Machine-learning estimates, not calculations

Compound	Symmetry	Case	Functional	Result
m-HfO2	-	nearest-neighbour pair of Y occupying one Hf site and I on the O sublattice	ML-estimated HSE06	binding energy (positive if they attract) (I_O(-1) + Y_Hf(-1) → I_O–Y_Hf(-2)) 0.29 eV
h-BN	P63/mmc	Mn on the B sublattice next to Be occupying one B site	surrogate HSE06	complex binding energy, Be_B(-1) + Mn_B(-1) → Be_B–Mn_B(-2) -0.78 eV